GeO<sub>2</sub> (space group Pbca, No. 61), interstitial H atom / an ML model of the study of a defect (r2SCAN, against HSE06's band edges) (remark: further charges may be stable) / mid-gap defect formation energy in the most favourable chemical-potential limit -0.05 eV
YNbO<sub>4</sub> (space group C2/c, No. 15), substitutional F on the O site, at the chemical potential limit most favorable to the defect / ML-r2SCAN with HSE06 band edges (remark: further charges may be stable) / defect formation energy E^f for a mid-gap Fermi level -0.51 eV
KS2O3 (space group Cc), interstitial H, in the growth that favours it most / ML-r2SCAN with HSE06 band edges (remark: further charges may be stable) / defect formation energy E^f for a mid-gap Fermi level 1.38 eV
Cs2Li2PuS4 (space group C2/m), Mg on Pu's site, in the growth that favours it most / ML-r2SCAN with HSE06 band edges (remark: further charges may be stable) / defect formation energy E^f for a mid-gap Fermi level 1.13 eV
MgBe<sub>3</sub>Cd<sub>2</sub>Ge<sub>6</sub>P<sub>12</sub> (space group I-4, No. 82), Cd vacancy, at the chemical potential limit most favorable to the defect / ML-r2SCAN+rVV10 with HSE06 band edges (remark: further charges may be stable) / defect formation energy E^f for a mid-gap Fermi level 1.83 eV
LaCuSe2 (space group P21/c), F on Se's site, in the growth that favours it most / ML-r2SCAN with HSE06 band edges (remark: further charges may be stable) / defect formation energy E^f for a mid-gap Fermi level 1.67 eV
In<sub>6</sub>TeO<sub>12</sub> (space group R-3, No. 148), substitutional Bi on the O site, at the chemical potential limit most favorable to the defect / ML-r2SCAN with HSE06 band edges (remark: further charges may be stable) / defect formation energy E^f for a mid-gap Fermi level 3.10 eV
Ba<sub>3</sub>Sn<sub>2</sub>Sb<sub>4</sub> (space group C2/c, No. 15), substitutional As on the Sb site, at the chemical potential limit most favorable to the defect / ML-r2SCAN with HSE06 band edges (remark: further charges may be stable) / defect formation energy E^f for a mid-gap Fermi level 0.04 eV
NaAlSi<sub>2</sub>O<sub>6</sub> (space group C2/c, No. 15), antisite Na on the Al sublattice, at the chemical potential limit most favorable to the defect / ML-r2SCAN with HSE06 band edges (remark: further charges may be stable) / defect formation energy E^f for a mid-gap Fermi level 0.98 eV
C6H6NO8PrS (space group P-1), interstitial C, in the growth that favours it most / ML-r2SCAN with HSE06 band edges (remark: further charges may be stable) / defect formation energy E^f for a mid-gap Fermi level 3.51 eV
Cu2ZnGeS4 (space group Pmn21), sodium on the zinc site (Na_{Zn}), under the most favorable growth conditions for the defect / ML-r2SCAN with HSE06 band edges (remark: further charges may be stable) / defect formation energy E^f for a mid-gap Fermi level 0.43 eV
BaSc<sub>2</sub>S<sub>4</sub> (space group Cmcm, No. 63), substitutional La on the Sc site, at the chemical potential limit most favorable to the defect / ML-r2SCAN+rVV10 with HSE06 band edges (remark: further charges may be stable) / defect formation energy E^f for a mid-gap Fermi level 0.65 eV
Mg<sub>4</sub>InGa<sub>7</sub>Te<sub>16</sub> (space group P1, No. 1), Ga vacancy, at the chemical potential limit most favorable to the defect / ML-r2SCAN+rVV10 with HSE06 band edges (remark: further charges may be stable) / defect formation energy E^f for a mid-gap Fermi level 1.45 eV
ZnInGaO4 (space group Cmcm), interstitial H, in the growth that favours it most / ML-r2SCAN with HSE06 band edges (remark: further charges may be stable) / defect formation energy E^f for a mid-gap Fermi level -0.26 eV
In2Ti2O7 (space group C2/m), N on O's site, in the growth that favours it most / ML-r2SCAN with HSE06 band edges (remark: further charges may be stable) / defect formation energy E^f for a mid-gap Fermi level 2.62 eV
SiSeS (space group P2<sub>1</sub>/c, No. 14), substitutional Br on the Se site, at the chemical potential limit most favorable to the defect / ML-r2SCAN+rVV10 with HSE06 band edges (remark: further charges may be stable) / defect formation energy E^f for a mid-gap Fermi level 1.41 eV
ZnMoTeO<sub>6</sub> (space group P2<sub>1</sub>2<sub>1</sub>2, No. 18), substitutional Fe on the Zn site, at the chemical potential limit most favorable to the defect / ML-r2SCAN+rVV10 with HSE06 band edges (remark: further charges may be stable) / defect formation energy E^f for a mid-gap Fermi level -0.09 eV
TiSnSe<sub>3</sub> (space group R3, No. 146), substitutional Al on the Sn site, at the chemical potential limit most favorable to the defect / ML-r2SCAN with HSE06 band edges (remark: further charges may be stable) / defect formation energy E^f for a mid-gap Fermi level 0.71 eV
Ta<sub>3</sub>N<sub>5</sub> (space group Cmcm, No. 63), interstitial Cu atom / an ML model of the study of a defect (r2SCAN, against HSE06's band edges) (remark: further charges may be stable) / mid-gap defect formation energy in the most favourable chemical-potential limit 0.42 eV
Mg<sub>2</sub>Cd<sub>2</sub>TeSe<sub>3</sub> (space group C2, No. 5), substitutional Na on the Cd site, at the chemical potential limit most favorable to the defect / ML-r2SCAN+rVV10 with HSE06 band edges (remark: further charges may be stable) / defect formation energy E^f for a mid-gap Fermi level 0.75 eV
ZnCO<sub>3</sub> (space group R-3c, No. 167), substitutional Al on the Zn site, at the chemical potential limit most favorable to the defect / ML-r2SCAN with HSE06 band edges (remark: further charges may be stable) / defect formation energy E^f for a mid-gap Fermi level 0.31 eV
Mg<sub>2</sub>HgZnS<sub>4</sub> (space group I-42m, No. 121), substitutional La on the Hg site, at the chemical potential limit most favorable to the defect / ML-r2SCAN with HSE06 band edges (remark: further charges may be stable) / defect formation energy E^f for a mid-gap Fermi level 1.23 eV
BaSrMgC<sub>2</sub>O<sub>7</sub> (space group Cm, No. 8), O vacancy, at the chemical potential limit most favorable to the defect / ML-r2SCAN with HSE06 band edges (remark: further charges may be stable) / defect formation energy E^f for a mid-gap Fermi level 1.97 eV
ordered Mg<sub>0.5</sub>Cd<sub>0.5</sub>Se (space group I-42d, No. 122), interstitial H atom, at the chemical potential limit most favorable to the defect / ML-r2SCAN+rVV10 with HSE06 band edges (remark: further charges may be stable) / defect formation energy E^f for a mid-gap Fermi level 1.72 eV
AgHg<sub>2</sub>AlTe<sub>4</sub> (space group I-42m, No. 121), antisite Al on the Hg sublattice, at the chemical potential limit most favorable to the defect / ML-r2SCAN+rVV10 with HSE06 band edges (remark: further charges may be stable) / defect formation energy E^f for a mid-gap Fermi level 0.10 eV
BaZn<sub>2</sub>(PO<sub>4</sub>)<sub>2</sub> (space group P-1, No. 2), substitutional Si on the P site, at the chemical potential limit most favorable to the defect / ML-r2SCAN with HSE06 band edges (remark: further charges may be stable) / defect formation energy E^f for a mid-gap Fermi level 0.71 eV
HgBeS2 (space group Pna21), S vacancy, in the growth that favours it most / ML-r2SCAN with HSE06 band edges (remark: further charges may be stable) / defect formation energy E^f for a mid-gap Fermi level 1.45 eV
Mg2GeO4 (space group Pnma), Pt on Mg's site / an ML model of the study of a defect (r2SCAN, against HSE06's band edges, with one trapped carrier's self-interaction removed) (remark: further charges may be stable) / mid-gap defect formation energy in the most favourable chemical-potential limit 1.33 eV
InAsSe<sub>3</sub> (space group C2/m, No. 12), interstitial Ag atom, at the chemical potential limit most favorable to the defect / ML-r2SCAN+rVV10 with HSE06 band edges (remark: further charges may be stable) / defect formation energy E^f for a mid-gap Fermi level -0.01 eV
KRuTeO<sub>6</sub> (space group P312, No. 149), native Te interstitial, at the chemical potential limit most favorable to the defect / ML-r2SCAN with HSE06 band edges (remark: further charges may be stable) / defect formation energy E^f for a mid-gap Fermi level 2.47 eV
CaSi<sub>2</sub>B<sub>2</sub>C<sub>4</sub> (space group I-4m2, No. 119), B vacancy, at the chemical potential limit most favorable to the defect / ML-r2SCAN with HSE06 band edges (remark: further charges may be stable) / defect formation energy E^f for a mid-gap Fermi level 3.81 eV